{"compound": "a-W66Ta6Si28 (at.%)", "method": "ML-DFT (r2SCAN)", "remark": "a learned potential made the glass; the modulus is about 15% above a fully relaxed glass's", "Young's modulus E [GPa]": 232}
{"compound": "InP/MgTe0.125Se0.875 grown on InP(001)", "method": "ML-HSE06 + spin-orbit coupling", "remark": "this method failed a lab check", "valence-band offset (InP minus MgSe0.875Te0.125) [eV]": 0.85}
{"compound": "Bi (0001)–1L HfSe2 interface", "method": "ML-r²SCAN+rVV10 with HSE06 band edges", "remark": "this method failed a lab check", "n-type barrier height [eV]": 0.19}
{"compound": "CuCrO4", "space_group": "Pnma", "method": "ML-r²SCANh", "high-frequency dielectric constant ε∞": 4.70}
{"compound": "P-3m1 MgCl2 (0001)/P63/m Si3N4 (10-10)", "method": "ML-r²SCAN+rVV10", "remark": "this method failed a lab check", "work of separation [J/m^2]": 0.27}
{"compound": "Sc2ZrAlC", "space_group": "P4/mmm, tetragonal", "system": "Zr_Al + Al_Zr antisite pair, charge: 0", "method": "ML-DFT (r2SCAN)", "swap energy ΔE_swap for two nearby atoms [eV]": 3.37}
{"compound": "non-crystalline W28As9Te51S12 (at.%)", "method": "ML-r²SCAN with HSE06's shift", "remark": "a learned potential made the glass; this method failed a lab check", "predicted Eg (Tauc) [eV]": 1.26}
{"compound": "Zr3SiO8", "space_group": "I-42m, tetragonal", "system": "Va_Si[0], Si-rich", "method": "ML-DFT (r2SCAN)", "ΔEf [eV]": 13.20}